Estimated by a model fitted to DFT

Calculations on tetragonal ZrS (001)/orthorhombic TiSi (110) with ML-r2SCAN+rVV10 yield a work of separation of 0.94 J m-2.
With ML-r2SCAN+rVV10, we obtain for orthorhombic Cr3C2 (001)/tetragonal HgI2 (001) (remark: this method failed a lab check: work of separation) a work of separation of 1.64 J m-2.